Estimates for ideal, clean interfaces

| crystal | functional | remark | work of separation [J/m²] |
|---|---|---|---|
| interface between Li (110) and Si-terminated CoSi (111) | ML-estimated r²SCAN+rVV10 | this method has passed no lab check, and failed one on pairs that react | 2.6 |
| hexagonal ScB2 (10-11)/tetragonal TiSb2 (110) stack | ML-estimated r²SCAN+rVV10 | - | 1.95 |
| tetragonal CuAu (001)/orthorhombic BiInO3 (100) stack | ML-estimated r²SCAN+rVV10 | this method failed a lab check: work of separation | 1.73 |
| rhombohedral LiPb (01-12)/hexagonal MoTe2 (0001) stack | ML-estimated r²SCAN+rVV10 | this method failed a lab check: work of separation | 0.44 |
| cubic Ir (110)/orthorhombic HfSi2 (021) stack | ML-estimated r²SCAN+rVV10 | - | 5.15 |
| cubic Mo3Ge (100)/bct In (110) stack | ML-estimated r²SCAN+rVV10 | - | 2.78 |
| cubic CsAu (110)/α-Li3N (10-10) stack | ML-estimated r²SCAN+rVV10 | - | 0.44 |
| hexagonal MoC (10-10)/cubic Si (111) stack | ML-estimated r²SCAN+rVV10 | this method failed a lab check: work of separation | 3.21 |
| tetragonal MoO2 (101)/hexagonal BN (0001) stack | ML-estimated r²SCAN+rVV10 | this method failed a lab check: work of separation | 0.39 |
| tetragonal Mo3B2 (100)/orthorhombic ZrPtGe (100) stack | ML-estimated r²SCAN+rVV10 | - | 4.34 |
| bct In (110)/cubic RuSi (100) stack | ML-estimated r²SCAN+rVV10 | this method failed a lab check: work of separation | 2.31 |
| C54 RuAl2 (111)/trigonal BaMg2Sb2 (10-11) stack | ML-estimated r²SCAN+rVV10 | - | 1.44 |
| P6/mmm HfB2(10-11) on I-42d CuInSe2(101) | ML-estimated r²SCAN+rVV10 | this method failed a lab check: work of separation | 1.64 |
| ζ-Fe2N-type V2C (010)/calcium ferrite-type SrIn2O4 (001) stack | ML-estimated r²SCAN+rVV10 | this method failed a lab check: work of separation | 2.6 |
| orthorhombic ScSi (001)/hexagonal TaSi2 (10-10) stack | ML-estimated r²SCAN+rVV10 | - | 2.81 |
| Pm-3m TmIn3(110) on Pmn21 Te2SO7(010) | ML-estimated r²SCAN+rVV10 | this method failed a lab check: work of separation | 1.18 |
| MAX-phase Ti2GaN (0001)/tetragonal La2O2Te (103) stack | ML-estimated r²SCAN+rVV10 | this method failed a lab check: work of separation | 1.82 |
| hexagonal Sr (0001)/Mn5Si3-type Ti5Si3 (10-10) stack | ML-estimated r²SCAN+rVV10 | - | 1.9 |
| γ-Ni (111)/δ-TaNi3 (010) stack | ML-estimated r²SCAN+rVV10 | - | 4.55 |
| interface between Ba (110) and KCl (110) | ML-estimated r²SCAN+rVV10 | this method failed a lab check: a work of adhesion's change between two substrates | 0.41 |
| high-temperature BaGeO3 (001)/tetragonal LaOBr (001) stack | ML-estimated r²SCAN+rVV10 | - | 0.27 |
| tetragonal NbP (103)/body-centered cubic V (110) stack | ML-estimated r²SCAN+rVV10 | - | 4.62 |
| orthorhombic Cu3Sn (100)/trigonal TiTe2 (0001) stack | ML-estimated r²SCAN+rVV10 | - | 0.79 |
| interface between Ti (0001) and OsB2 (210) | ML-estimated r²SCAN+rVV10 | this method has passed no lab check, and failed one on pairs that react | 5.1 |